Approximate values: calculated results with some random noise added.

We consider F migration by the interstitial mechanism in Al2O3 (R-3c, corundum, charge +1) (remark: At the highest saddle the closed shell isn't the lowest electronic state), for which the approximate r2SCAN 3D migration energy E_m (upper bound) is about 2.44 eV.
For the 3D migration energy E_m (upper bound) for Zn migration by the interstitial mechanism in HfSiO4 (I41/amd, zircon-type, charge +2), the approximate r2SCAN value is 2.20 eV.
For the 3D migration energy E_m (upper bound) of Ca migration by the interstitial mechanism in HfZrO4 (Pc, ordered ferroelectric, charge +2) (remark: r2SCAN's barrier changed by +0.34 eV from the smaller supercell to the larger, so it may not be converged in the cell's size), approximate r2SCAN yields 2.5 eV.
Our approximate r2SCAN estimate of the 3D migration energy E_m (upper bound) for Si migration by the vacancy mechanism in GaN (P63mc, wurtzite, on Ga's site, paired with a vacancy of Ga, charge -2) is about 3.83 eV.
At the approximate r2SCAN level, the 3D migration energy E_m (upper bound) for Fe interstitial migration in monoclinic zirconium oxide ZrO2 (P2_1/c, monoclinic, q=+3, unpaired electrons: 3) (remark: If the spin changes on the way, to 5 unpaired electrons, the barrier in r2SCAN could be as low as 2.87 eV; If the spin changes on the way, to 5 unpaired electrons, the barrier in HSE06 could be as low as 2.59 eV) is about 3.2 eV.
The 3D migration energy E_m (upper bound) for Pt interstitial migration in monoclinic zirconium oxide ZrO2 (P2_1/c, monoclinic, q=+2), according to approximate r2SCAN, is 3.8 eV.
Result for migration of the Ti_Hf–Va_Hf pair in orthorhombic hafnium oxide HfO2 (Pca2_1, polar orthorhombic, q=-4), approximate r2SCAN level, diffusion barrier in the (0 1 0) plane (upper limit): about 3.1 eV.
Here the 3D migration energy E_m (upper bound) for Ar interstitial migration in monoclinic gallium oxide Ga2O3 (C2/m, β-phase, q=0) is given by approximate r2SCAN as about 2.9 eV.
Note that the approximate r2SCAN diffusion barrier in the (1 0 0) plane (upper limit) for Hf interstitial migration in monoclinic gallium oxide Ga2O3 (C2/m, β-phase, q=+4) (remark: In r2SCAN a form with the displaced host atom further from the guest, or the host further rearranged, lies up to 0.4 eV below the lowest compact form) is 1.92 eV.
If approximate r2SCAN is used for In migration by the interstitial mechanism in Al2O3 (C2/m, θ-phase, charge +3) (remark: The r2SCAN search in the smaller supercell gave a path whose top lies 0.5 eV above this path's highest saddle in that same cell; In r2SCAN a form with the displaced host atom further from the guest, or the host further rearranged, lies up to 0.5 eV below the lowest compact form; The r2SCAN search in 100 sites also met a path whose top is at only about 0.8 eV), the resulting 3D migration energy E_m (upper bound) is about 2.14 eV.
Evaluating the 3D migration energy E_m (upper bound) for migration of the Y_Ti–Va_Ti pair in tetragonal titanium oxide TiO2 (P4_2/mnm, rutile, q=-5) (remark: The guest and the vacancy have formal charges of one sign, so they may repel, and be kept together only by the definition) with approximate r2SCAN gives 2.6 eV.
Entry for Cu interstitial migration in tetragonal indium gallium arsenide InGaAs2 (P-4m2, ordered zinc-blende, q=+1) (remark: The lowest form's or the saddle's largest moves, in the smaller cell and then in HSE06, add up to over 0.8 Å, so HSE06's value is less sure): approximate r2SCAN 3D migration energy E_m (upper bound) = about 0.6 eV.
